Surrogate-model predictions for known or invented materials:

We ran ML-r2SCAN+rVV10 on Pb3Ti5Si8O32 in No. 115 and found that its estimated band gap is 2.0 eV.
When HfZrGaB in No. 187 is calculated with ML-r2SCAN, the shear modulus is 79 GPa.
When Zr3Sb3N in Immm is calculated with ML-r2SCAN, the shear modulus is 30 GPa.
When Zr2FePtGe2 in No. 122 is calculated with ML-r2SCAN, the static dielectric constant is 29.
We ran ML-r2SCAN on amorphous Te74Al21Nb5 oxide (remark: a learned potential made the glass) and found that its static dielectric constant is 17.
When Ni2IrHf3 in No. 38 is calculated with ML-r2SCAN, the bulk modulus is 176 GPa.
We ran ML-HSE06 + spin-orbit coupling on ZnCdSe (Zn fraction 0.4375)/Cd0.6875Mg0.3125S0.125Se0.875, strained to InP (001) (remark: this method failed a lab check) and found that its electron barrier from the first layer into the second is 0.1 eV.
When Al2SbAs(112) in No. 115 is calculated with ML-r2SCAN+rVV10, the surface energy is 0.8 J/m².
We ran ML-r2SCAN on Bi4V2O11 in No. 35 (remark: without LO-TO splitting) and found that its highest zone-center phonon frequency is 937 cm⁻¹.
When YHf3O6 in Cmm2 is calculated with ML-r2SCAN, the bulk modulus is 203 GPa.
We ran ML-r2SCAN+rVV10 on the (101) surface of Ga2O5 in I4/m (from the bulk band edges) and found that its ionization potential is 7.2 eV.
We ran ML-r2SCAN+rVV10 with HSE06 band edges on Ir(111) on ZnF2(100) (rutile type) and found that its electron barrier is 2.3 eV.
We ran ML-r2SCAN+rVV10 on Ca2PbTeSe4 in No. 44 and found that its estimated band gap is 0.5 eV.
We ran ML-r2SCAN+rVV10 on Cs3Sb2Te4Pt18 in P-3m1 and found that its plasma frequency is 2.8 eV.
When CoAl(110) on RuSi(110) (caesium chloride type) is calculated with ML-r2SCAN+rVV10 (remark: this method failed a lab check), the work of separation is 3.8 J/m².
When Ca0.5Pb0.5TiO3/CaHfO3, strained to GdScO3 (001) is calculated with an ML model of a dielectric-dependent hybrid + spin-orbit coupling (remark: this method failed a lab check), the hole barrier from the first layer into the second is 1.7 eV.